Estimated by a model fitted to DFT

[estimated HSE06] corundum (aluminium oxide), Cu–Mn defect pair (Cu_i–Mn_i) (remark: shallow levels aren't counted): (+6/+5) transition level above the valence band = 0.13 eV
[ML-HSE06] diamond cubic elemental silicon in Fd-3m, Mg–Sc defect pair (Mg_Si–Sc_Si) (remark: shallow levels aren't counted): (+1/0) donor level above the valence band = 0.16 eV
[ML-estimated HSE06] monoclinic HfO2 in P21/c, Lu on Hf's site next to Mg on Hf's site (remark: shallow levels aren't counted): acceptor ionization energy (0/-1) = 0.94 eV
[estimated HSE06] 4H-carborundum, Ge–H defect pair (Ge_Si–H_i) (remark: shallow levels aren't counted): (+1/-1) transition level above the valence band = 1.85 eV